| Formula | Symmetry | Theory | Result |
|---|---|---|---|
| Ba4La4Zn3PtO15 | No. 186 | ML-r²SCAN | hole mass 7.9 m_e |
| Na2VGeTeO6 | F222 | ML-r²SCAN | electronic permittivity 3.79 |